Surrogate-model predictions for possibly hypothetical materials.

amorphous silicon tellurium hafnium lanthanum oxide (Te/(Si+Te+Hf+La) = 0.34, Hf/(Si+Te+Hf+La) = 0.18, La/(Si+Te+Hf+La) = 0.14)
functional: ML-r²SCAN with HSE06's shift
remark: a learned potential made the glass; this method failed a lab check
estimated optical band gap (Tauc): 4.18 eV

Pb4In2S7 (lead indium sulfide) (R-3m)
functional: ML-r²SCAN+rVV10
effective hole mass: 0.61 mₑ

Ba3BP3O12 (P-3m1)
functional: ML-r²SCANh
ε_∞: 2.68

(CH3OH)3PO4 (Pmmn)
functional: ML-r²SCAN+rVV10
effective hole mass: 9.9 mₑ

AuCd on an amorphous HfSiO4 substrate, interfacial oxygen 2 nm⁻²
functional: ML-DFT-r2SCAN
remark: a learned potential made the glass
work of separation with slabs frozen at the interface geometry: 1.43 J/m2

Cu2Zn3Al3PrBa (I-4m2), V_Zn^0 center, Zn-rich regime
functional: ML-DFT-r2SCAN
ΔE_f: 1.14 eV

strontium pyrovanadate (Sr2V2O7) (C2/m), Bi_O center, optimal growth conditions for forming the defect
functional: ML-r²SCAN with HSE06 band edges
remark: further charges may be stable
defect formation energy E^f for a mid-gap Fermi level: 2.64 eV

PrZrBi intermetallic (I4/mmm)
functional: ML-DFT-PBEsol
ρ(300 K): 52 μΩ-cm